## Os<sub>14</sub>H<sub>24</sub>Cl<sub>12</sub>MnN<sub>8</sub>Nb<sub>6</sub> in Fm-3m
ML-r²SCAN+rVV10 results
Young's modulus E: 92 GPa

## Cu3FeO8 in R-3
ML-r²SCAN results
interband imaginary permittivity ε″ at 0.5 eV: 22.1

## SrMn<sub>2</sub>SnO<sub>6</sub> in R3
ML-r²SCAN+U and HSE06 results
maximum e<sub>31</sub>,f: 0.62 C/m2

## Ca<sub>2</sub>ZnFe<sub>2</sub>Ag<sub>6</sub>P<sub>4</sub>O<sub>19</sub> in C2/m
ML-r²SCAN results
energy separation to the next conduction band: 0.09 eV